This document contains no calculations or measurements, only machine-learned estimates of what each named method would give. Some random noise has been added.

Our ML-predicted HSE06 estimate of the stepwise interstitial binding energy for Ru at an interstitial site attached to a cluster of two Sn substituted next to a vacancy in Ge (remark: all defects neutral) is 2.97 eV.
When the nearest-neighbour configuration of one Ti atom in place of a host Si atom and Mg on a host lattice site in silicon is treated with ML-predicted HSE06, the defect binding energy (pair and separate parts all uncharged, positive means bound) is 1.7 eV.
As for the 1NN complex of interstitial Na with Nb substituting for Ge in SiGe, ordered as zinc blende (the real alloy is random), the defect-pair binding energy (all species neutral, positive for attraction) with ML-predicted HSE06 comes out at 0.7 eV.
For Sr occupying one Si site adjacent to Au on a host lattice site in silicon (remark: all defects neutral), ML-predicted HSE06 gives the defect-defect binding energy as 1.8 eV.
For the In_Ge substitutional defect adjacent to the N_Si substitutional defect in SiGe, ordered as zinc blende (the real alloy is random), the ML-predicted HSE06 binding energy (cost of moving the two defects far apart, all species neutral) is 2.06 eV.
The ML-predicted HSE06 data give the capture energy (drop in energy on adding one neutral interstitial to the neutral cluster) for the vacancy-centred Si4V cluster in germanium after capturing an extra Mo atom between lattice sites as 3.7 eV.
ML-predicted HSE06 defect-pair binding energy for a single Sb atom replacing Ge with a single Ca atom replacing Si as its nearest neighbour in SiGe, ordered as zinc blende (the real alloy is random) (remark: all defects neutral): 1.7 eV.
ML-predicted HSE06 pair binding strength (energy by which the neutral pair lies below its separate neutral constituents) for B occupying one Si site and Sc substituting for Ge side by side in SiGe, ordered as zinc blende (the real alloy is random): 0.9 eV.
Here the binding energy (energy released when two neutral defects form a neutral pair) for the C_i defect and Zn occupying one Si site side by side in SiGe is given by ML-predicted HSE06 as 1.4 eV.
For a system consisting of SiGe, ordered as zinc blende (the real alloy is random) with S substituting for Ge sitting right next to F at an interstitial site, the ML-predicted HSE06 pairing energy (isolated neutral defects minus neutral pair, positive if bound) is about 2.1 eV.
ML-predicted HSE06 full dissociation energy (cost of separating the cluster into a vacancy and individual dopants, all neutral) for a vacancy decorated with two Zn and two Ge on adjacent substitutional sites in silicon: about 4.7 eV.
Evaluating the pair binding energy (energy of the isolated neutral defects minus that of the neutral pair) for the Br-on-Ge substitution as a nearest neighbour of O on the Si sublattice in SiGe (F-43m) with ML-predicted HSE06 gives about 2.5 eV.
In this work, the binding energy (neutral pair relative to its separate neutral parts, positive if bound) for a pair of adjacent defects in Ge (Fd-3m) comprising the Cr interstitial and a single N interstitial at the ML-predicted HSE06 level is 2.5 eV.
We report the ML-predicted HSE06 total neutral-cluster binding energy for a vacancy decorated with one Be and two Zn on adjacent substitutional sites in silicon as about 5.1 eV.
